Rough figures, taken from calculations and perturbed at random

When Cr hopping between interstitial positions in hafnium(IV) oxide (space group P2_1/c) (monoclinic, triply positive, unpaired electrons: 3) is calculated with approximate r2SCAN, the [1 0 1] migration barrier is 2.82 eV.